Calculated results with some random noise added

approximate HSE06 gives the F_O-O_i pair in polar orthorhombic HfO2 (remark: the host may rearrange around F_O–O_i(+2); the host may rearrange around F_O–O_i(+1)) a transition level above valence band (+2/+1) of 0.56 eV.